Surrogate-model predictions (not simulated directly):

ML-r2SCAN with HSE06 band edges gives a Sr antisite on the Ni site (Sr_Ni) in SrNiO2 (No. 33) (in the growth regime where the defect forms most readily) (remark: further charges may be stable) a formation energy with the Fermi level at midgap of 1.9 eV.

ML-HSE06 with spin–orbit coupling gives Al0.1875Ga0.8125As/Al0.875Ga0.125As0.8125P0.1875 on GaAs(001) (remark: this method failed a lab check) an E_v(Al0.1875Ga0.8125As) - E_v(Al0.875Ga0.125As0.8125P0.1875) of 0.5 eV.

ML-r²SCAN gives Ba2Sr6NiIr3Rh12 (No. 166) a bulk modulus K of 104 GPa.

ML-r²SCAN gives TiCoB2 (No. 26) a bulk modulus K of 257 GPa.

ML-HSE06 with spin–orbit coupling gives the GaN–In0.0625Al0.9375N heterointerface, pseudomorphic on Al0.1875Ga0.8125N(0001) (remark: this method failed a lab check) an E_v(GaN) - E_v(In0.0625Al0.9375N) of 0.6 eV.

ML-HSE06 with spin–orbit coupling predicts that the Al0.75Ga0.25As0.5625P0.4375–Hg0.3125Zn0.6875Se heterointerface, pseudomorphic on GaAs(001) (remark: this method failed a lab check) has an E_c(Hg0.3125Zn0.6875Se) - E_c(Al0.75Ga0.25As0.5625P0.4375) of -0.7 eV.

ML-r2SCAN+rVV10 gives C22H30Cl12NiO8 (No. 2) a m_e* of 21 m0.

ML-r²SCAN gives Al2MgGa5 (No. 123) a resistivity ρ at 300 K of 6 μΩ-cm.

ML-r2SCAN+rVV10 gives ZnSbP (C2) (at 300 K) a phonon thermal conductivity of the isotopically pure crystal of 6 W/m-K.

ML-r2SCAN with HSE06's shift predicts that a-Se43Sb39As18 (remark: a learned potential made the glass; this method failed a lab check) has a predicted Tauc gap of 0.9 eV.

ML-r2SCAN+rVV10 gives a-S54Se42As4 (remark: a learned potential made the glass) a volumetric mass density of 3.0 g/cm³.

an ML model of a dielectric-dependent hybrid with spin–orbit coupling gives the Sr0.5Pb0.5TiO3–LaAl0.5In0.5O3 heterointerface, pseudomorphic on NaSbO3(001) (remark: this method failed a lab check) an E_c(LaAl0.5In0.5O3) - E_c(Sr0.5Pb0.5TiO3) of 2.6 eV.

ML-r²SCAN predicts that Hf3Mg2U2N2O4 (No. 166) has a G of 104 GPa.

ML-r²SCAN predicts that a (0 1 0) slab of MgFeTi4O10 (No. 38) has a γ_surf of 0.9 J/m^2.

ML-r2SCAN+rVV10 gives NaAc2UTe6 (C2) a m_e* of 5 m0.

ML-r²SCAN predicts that Al and Sn on each other's sites in Y3Al2Sn2 (Immm) (charge: 0) has a total energy change on exchanging the positions of two nearby atoms of 0.5 eV.